Estimates, from a fitted model

Columns: ML-estimated Poisson ratio; ML-estimated bulk modulus [GPa]; ML-estimated melting point [K]; ML-estimated characteristic Debye temperature [K]; ML-estimated formation energy [eV per atom]
W2In | 0.28 202 2116 320 0.21
Al2CaSm2O7 | 0.23 173 2070 600 -3.65
Ba2H2O5Si | 0.31 60 1327 310 -2.71
In2Sm3P6Se26 | 0.27 25.8 975 180 -0.64
Y0.8Ca0.2CrO3 | 0.26 205 2474 630 -3.16
LiMn3Br7 | 0.31 21.5 843 170 -1.31
CuCs2As3Br13 | 0.28 11.1 514 120 -0.82
Ni3.04Ge0.352Al0.528Ta0.08 [Pm-3m] | 0.30 191 1478 450 -0.36
NaFe0.6Cu0.4As | 0.26 42.0 1093 260 -0.39
La0.3Ho2.7NbO7 | 0.27 138 2322 430 -3.65
Pt3Eu7 | 0.28 35.0 1259 150 -0.77